Read every value below as a machine-learned estimate of what the stated method would give, not as a calculation or measurement. Some random noise has been added.

Based on ML-estimated HSE06, the association energy (energy released on pairing, with all species neutral) for a pair of adjacent defects in Ge comprising B at a site normally held by Ge and Cd occupying one Ge site is estimated at 0.32 eV.
For a defect pair in germanium with the Pd-on-Ge substitution next to one Cr atom in an interstitial position (remark: all defects neutral), the ML-estimated HSE06 binding energy is 1.8 eV.
ML-estimated HSE06 | Pt occupying one Ge site paired with Ta occupying one Ge site at nearest-neighbour distance in SiGe, ordered as zinc blende (the real alloy is random) (remark: all defects neutral) | binding energy | 1.4 eV
What does ML-estimated HSE06 give for the binding energy (separated minus paired, all defects neutral) of the first-neighbour pair formed by a single Li atom replacing Ge and As at a site normally held by Si in SiGe? 1.9 eV.
For the binding energy (energy released when two neutral defects form a neutral pair) for interstitial Cl next to an interstitial Cu atom in Ge, the ML-estimated HSE06 value is about 0.79 eV.
In this work, the pairwise binding energy for the Mn_Si substitutional defect next to interstitial vanadium in SiGe (remark: all defects neutral) at the ML-estimated HSE06 level is 2.8 eV.
